Learned estimates of DFT results for possibly hypothetical materials:

formula  space group  system  theory  surface energy [J/m2]
NaCl<sub>2</sub>F<sub>8</sub>  C2/c  (11-1)-oriented surface  ML-r2SCAN  0.1
Ga<sub>2</sub>Ba<sub>3</sub>O<sub>6</sub>  P2<sub>1</sub>/c  (013)-oriented surface  ML-r2SCAN  0.8